Al$_5$C$_3$N (space group P6$_3$/mmc), N vacancy (VN), in the growth regime where the defect forms most readily
functional: ML-r2SCAN with HSE06 band edges
remark: further charges may be stable
defect formation energy E^f for a mid-gap Fermi level: 0.77 eV

AlAs$_8$In$_7$ (space group F$\bar{4}$3m), H interstitial ($\mathrm{H_{i}}$)
functional: an ML model of the study of a defect (r2SCAN+rVV10, against HSE06's band edges)
remark: further charges may be stable
mid-gap defect formation energy in the most favourable chemical-potential limit: 1.59 eV

Cu$_3$O$_{14}$P$_4$ (space group P$\bar{1}$), H interstitial ($\mathrm{H_{i}}$)
functional: an ML model of the study of a defect (r2SCAN, against HSE06's band edges, with one trapped carrier's self-interaction removed)
remark: further charges may be stable
mid-gap defect formation energy in the most favourable chemical-potential limit: -0.03 eV

Se$_5$Th$_2$ (space group Pbcn), substitutional P impurity at the Se site (PSe), in the growth regime where the defect forms most readily
functional: ML-r2SCAN with HSE06 band edges
remark: further charges may be stable
defect formation energy E^f for a mid-gap Fermi level: 0.52 eV

CdMgTe$_2$ (space group Cm), Mg-on-Cd antisite defect (MgCd), in the growth regime where the defect forms most readily
functional: ML-r2SCAN+rVV10 with HSE06 band edges
remark: further charges may be stable
defect formation energy E^f for a mid-gap Fermi level: -0.01 eV

AsB$_3$P$_2$ (space group Cmc2$_1$), H interstitial ($\mathrm{H_{i}}$)
functional: an ML model of the study of a defect (r2SCAN, against HSE06's band edges)
remark: further charges may be stable
mid-gap defect formation energy in the most favourable chemical-potential limit: 3.05 eV

Al$_4$O$_{15}$Sr$_6$Y$_2$ (space group C2), substitutional Te impurity at the Al site (TeAl), in the growth regime where the defect forms most readily
functional: ML-r2SCAN with HSE06 band edges
remark: further charges may be stable
defect formation energy E^f for a mid-gap Fermi level: 2.19 eV

As$_2$GaRb$_2$ (space group P2$_1$/c), Rb vacancy (VRb), in the growth regime where the defect forms most readily
functional: ML-r2SCAN with HSE06 band edges
remark: further charges may be stable
defect formation energy E^f for a mid-gap Fermi level: 0.46 eV

AgInS$_2$ (silver indium sulfide) (space group I$\bar{4}$2d), Ag-on-In antisite defect (AgIn), in the growth regime where the defect forms most readily
functional: ML-r2SCAN with HSE06 band edges
remark: further charges may be stable
defect formation energy E^f for a mid-gap Fermi level: 1.14 eV

Po2O3F2 (space group P-1), O on F's site, in the growth that favours it most
functional: ML-r2SCAN+rVV10 with HSE06 band edges
remark: further charges may be stable
defect formation energy E^f for a mid-gap Fermi level: 0.45 eV

Ga$_2$O$_3$ (gallium oxide) (space group I2$_1$2$_1$2$_1$), substitutional Ni impurity at the Ga site (NiGa)
functional: an ML model of the study of a defect (r2SCAN, against HSE06's band edges, with one trapped carrier's self-interaction removed)
remark: further charges may be stable
mid-gap defect formation energy in the most favourable chemical-potential limit: 1.03 eV

SiSe2 (space group P42/nmc), As on Si's site, in the growth that favours it most
functional: ML-r2SCAN+rVV10 with HSE06 band edges
remark: further charges may be stable
defect formation energy E^f for a mid-gap Fermi level: 0.99 eV

Zn2GeS4 (space group Pmn21), As on Ge's site, in the growth that favours it most
functional: ML-r2SCAN with HSE06 band edges
remark: further charges may be stable
defect formation energy E^f for a mid-gap Fermi level: 1.09 eV

CaS$_8$V$_2$Zr (space group I$\bar{4}$m2), substitutional La impurity at the Ca site ($\mathrm{La_{Ca}}$), in the growth regime where the defect forms most readily
functional: ML-r2SCAN with HSE06 band edges
remark: further charges may be stable
defect formation energy E^f for a mid-gap Fermi level: -0.04 eV

Y$_2$SiO$_5$ (yttrium orthosilicate) (space group C2/c), substitutional B impurity at the Si site (BSi)
functional: an ML model of the study of a defect (r2SCAN, against HSE06's band edges)
remark: further charges may be stable
mid-gap defect formation energy in the most favourable chemical-potential limit: 0.31 eV

cuspidine (Ca$_4$F$_2$O$_7$Si$_2$), Co interstitial ($\mathrm{Co_{i}}$), in the growth regime where the defect forms most readily
functional: ML-r2SCAN with HSE06 band edges
remark: further charges may be stable
defect formation energy E^f for a mid-gap Fermi level: 2.50 eV